| Crystal | Space group | Case | Functional | Remark | Result |
|---|---|---|---|---|---|
| TiTa2O7 | Ima2 | at 300 K | ML-r2SCAN | - | isotopically pure lattice thermal conductivity 3.20 W/(m K) |
| Mg₄CeMn₃O₁₂ | R3̄m, no. 166 | - | ML-r2SCAN+U | - | hole effective mass 3.20 m0 |
| tetragonal TaO₂(100)/tetragonal Sr₂ZnN₂(001) interface, lattice match 2 | - | - | ML-r2SCAN+rVV10 with HSE06 band edges | this method failed a lab check | Schottky barrier to the conduction band 1.32 eV |
| Ba₆Na₂₁Li₃NiPt | P4mm, no. 99 | - | ML-r2SCAN | - | plasma frequency 2.58 eV |
| Al₃Sc(111)/OsB₂(110) | - | - | ML-r2SCAN+rVV10 | this method failed a lab check | work of separation (WoS) 3.27 J/m^2 |
| Al₄BiSb₃ | I4̄2m, no. 121 | Sb self-interstitial (Sbᵢ), in the growth that favours it most | ML-r2SCAN with HSE06 band edges | further charges may be stable | defect formation enthalpy with the Fermi energy at midgap 3.39 eV |
| a-Si₀.₆₄Sc₀.₃₆O₀.₉₆₈N₀.₅₆₈ | - | - | an ML model of a learned potential | - | density 3.06 g/cm3 |
| LiFeSb₂O₇ | C222₁, no. 20 | - | ML-r2SCAN+U | - | hole effective mass 4.7 m0 |
| IrAsP | P2₁, no. 4 | As-site Pd (Pd_{As}) | ML-r2SCAN with HSE06 band edges | further charges may be stable | (0/+1) charge transition level above the VBM 0.36 eV |
| half-Heusler NdPdBi(100)/cubic ZrOS(110) heterojunction | - | - | ML-r2SCAN+rVV10 with HSE06 band edges | 4f levels left out | valence band step from ZrOS to NdPdBi 2.96 eV |
| amorphous Sb46Te49Se5 | - | - | ML-r2SCAN+rVV10 | a learned potential made the glass | density 5.85 g/cm3 |
| RbScO₂ | R3̄m, no. 166 | - | ML-HSE06 | - | high-frequency relative permittivity 3.54 |
| 1T-TaSe₂/1L ZrNCl | - | - | ML-r2SCAN+rVV10 | - | energy per unit area to separate the interface into unrelaxed slabs 0.24 J/m^2 |
| Al10Co6Sn15W2 | C2/m | - | ML-r2SCAN | - | E_form -0.01 eV/atom |
| MoIr₄Ga | P2₁3, no. 198 | - | ML-r2SCAN | - | estimated energy gap 0.00 eV |
| hexagonal CrSb(101̄0)/cubic HfN(100) | - | - | ML-r2SCAN+rVV10 | this method failed a lab check | work of interfacial separation 1.67 J/m^2 |